Neural-network predictions for materials that may not exist (not first-principles results).

[ML-r2SCAN with HSE06's shift] amorphous 50.3HfO2-33.9SiO2-9.3Al2O3-6.6ZrO2 (mol%) (remark: a learned potential made the glass; this method failed a lab check): predicted Tauc bandgap Eg = 5.75 eV
[an ML model of a learned potential] amorphous 38.6Al2O3-48.5SiO2-12.9Sc2O3 (mol%): density = 2.79 g/cm^3
[ML-r²SCAN] cubic Nb2 O7 Pb2 (Fd-3m), (331) facet: surface energy per unit area = 0.62 J/m^2
[ML-r2SCAN+rVV10 with HSE06 band edges] antimonene monolayer/Ag(110) interface (remark: this method failed a lab check): Schottky barrier Φn = 0.60 eV